A fitted model's guesses for real and hypothetical materials

MgAl$_2$O$_4$(110) on a ZnGeP$_2$(100) substrate by ML-r²SCAN+rVV10 with HSE06 band edges => valence band discontinuity ΔE$_v$ (positive if higher in the film) -3.43 eV
TlBiTe$_2$(10-14) on a ZrS$_2$(0001) substrate by ML-r²SCAN+rVV10 with HSE06 band edges => valence band discontinuity ΔE$_v$ (positive if higher in the film) 1.43 eV
P-3m1 Pr2O2S(0001) on Fm-3m ZrO2(111) by ML-r²SCAN+rVV10 with HSE06 band edges (remark: 4f levels left out) => valence band discontinuity ΔE$_v$ (positive if higher in the film) 0.89 eV
MgF$_2$(100) on a TaON(11-1) substrate by ML-r²SCAN+rVV10 with HSE06 band edges => valence band discontinuity ΔE$_v$ (positive if higher in the film) -4.23 eV
hexagonal MoTe$_2$(0001) on a BaTe(100) substrate by ML-r²SCAN+rVV10 with HSE06 band edges => valence band discontinuity ΔE$_v$ (positive if higher in the film) -0.27 eV
Zn$_2$SnO$_4$(101) [spinel (111)] on a CuInS$_2$(110) substrate by ML-r²SCAN+rVV10 with HSE06 band edges => valence band discontinuity ΔE$_v$ (positive if higher in the film) -1.59 eV
F-43m AlP(110) on P42/nmc Zn3P2(100), fit 2 by ML-r²SCAN+rVV10 with HSE06 band edges => valence band discontinuity ΔE$_v$ (positive if higher in the film) -1.17 eV
Ge$_4$As$_2$Te$_7$(0001) on a SnO$_2$(101) substrate, coincidence cell 3 by ML-r²SCAN+rVV10 with HSE06 band edges => valence band discontinuity ΔE$_v$ (positive if higher in the film) 2.99 eV
InSb(100) on a GaSb(100) substrate by ML-r²SCAN+rVV10 with HSE06 band edges => valence band discontinuity ΔE$_v$ (positive if higher in the film) -0.12 eV
P-421m BaSe3(001) on C2/c BiVO4(010) by ML-r²SCAN+rVV10 with HSE06 band edges => valence band discontinuity ΔE$_v$ (positive if higher in the film) 1.45 eV
Ar(111) on a cubic C(110) substrate, coincidence cell 2 by ML-r²SCAN+rVV10 with HSE06 band edges => valence band discontinuity ΔE$_v$ (positive if higher in the film) -4.22 eV
CaH$_2$(001) on an Ag$_2$HgSiTe$_4$(001) (I-42m) substrate by ML-r²SCAN+rVV10 with HSE06 band edges => valence band discontinuity ΔE$_v$ (positive if higher in the film) -1.22 eV
Pnma Sr2Si(100) on Pm-3m CsPbCl3(100) by ML-r²SCAN+rVV10 with HSE06 band edges => valence band discontinuity ΔE$_v$ (positive if higher in the film) 1.11 eV
F-43m LiAlGe(100) on P63/mmc Zr2N2S(0001) by ML-r²SCAN+rVV10 with HSE06 band edges => valence band discontinuity ΔE$_v$ (positive if higher in the film) 1.66 eV
HfS$_2$(0001) on a La$_2$O$_2$S(01-11) substrate by ML-r²SCAN+rVV10 with HSE06 band edges => valence band discontinuity ΔE$_v$ (positive if higher in the film) -0.85 eV
CaO$_2$(001) on a hexagonal MoS$_2$(0001) substrate by ML-r²SCAN+rVV10 with HSE06 band edges => valence band discontinuity ΔE$_v$ (positive if higher in the film) -0.78 eV
Pnma LaAsTe(101) on I-42d CuAlTe2(001), fit 2 by ML-r²SCAN+rVV10 with HSE06 band edges => valence band discontinuity ΔE$_v$ (positive if higher in the film) 0.53 eV
SnO(001) on a CaF$_2$(110) substrate, coincidence cell 2 by ML-r²SCAN+rVV10 with HSE06 band edges => valence band discontinuity ΔE$_v$ (positive if higher in the film) 4.50 eV
F-43m BeS(100) on R-3c AlF3(10-14) by ML-r²SCAN+rVV10 with HSE06 band edges => valence band discontinuity ΔE$_v$ (positive if higher in the film) 5.45 eV
Fm-3m MgS(100) on R-3 ZnSnF6(01-12) by ML-r²SCAN+rVV10 with HSE06 band edges => valence band discontinuity ΔE$_v$ (positive if higher in the film) 4.88 eV
P-4m2 CdZnTe2(100) [zincblende (110)] on Fd-3m Ge(111) by ML-r²SCAN+rVV10 with HSE06 band edges => valence band discontinuity ΔE$_v$ (positive if higher in the film) -0.94 eV
PrOCl(001) on a Ba$_2$ZrO$_4$(001) substrate by ML-r²SCAN+rVV10 with HSE06 band edges (remark: 4f levels left out) => valence band discontinuity ΔE$_v$ (positive if higher in the film) -3.05 eV
Ar(100) on a SiC(111)B (F-43m) substrate, coincidence cell 3 by ML-r²SCAN+rVV10 with HSE06 band edges => valence band discontinuity ΔE$_v$ (positive if higher in the film) -5.33 eV
SnO(001) on a SnF$_3$(100) substrate by ML-r²SCAN+rVV10 with HSE06 band edges => valence band discontinuity ΔE$_v$ (positive if higher in the film) 3.09 eV
ZnGa$_2$Se$_4$(100) on an AlSb(100) substrate by ML-r²SCAN+rVV10 with HSE06 band edges => valence band discontinuity ΔE$_v$ (positive if higher in the film) -0.81 eV
NaF(100) on a PbTe(110) substrate, coincidence cell 2 by ML-r²SCAN+rVV10 with HSE06 band edges => valence band discontinuity ΔE$_v$ (positive if higher in the film) -4.37 eV
SnS(100) on a RbO(011) substrate, coincidence cell 2 by ML-r²SCAN+rVV10 with HSE06 band edges => valence band discontinuity ΔE$_v$ (positive if higher in the film) -0.43 eV
Nb$_2$O$_5$(100) on a HfSiO$_4$(101) substrate, coincidence cell 2 by ML-r²SCAN+rVV10 with HSE06 band edges => valence band discontinuity ΔE$_v$ (positive if higher in the film) -0.45 eV
monoclinic HfZrO$_4$(001) [ferroelectric hafnia (100)] on a ZrSe$_2$(0001) substrate by ML-r²SCAN+rVV10 with HSE06 band edges => valence band discontinuity ΔE$_v$ (positive if higher in the film) -2.52 eV
Cu$_2$SiSe$_3$(010) on an AgAlS$_2$(101) substrate by ML-r²SCAN+rVV10 with HSE06 band edges => valence band discontinuity ΔE$_v$ (positive if higher in the film) 1.27 eV
R-3m Bi2Te2S(0001) on Cmc21 Rb2S3(110) by ML-r²SCAN+rVV10 with HSE06 band edges => valence band discontinuity ΔE$_v$ (positive if higher in the film) -0.44 eV
Er$_2$O$_2$Se(0001) on a MgF$_2$(101) substrate by ML-r²SCAN+rVV10 with HSE06 band edges (remark: 4f levels left out) => valence band discontinuity ΔE$_v$ (positive if higher in the film) 5.30 eV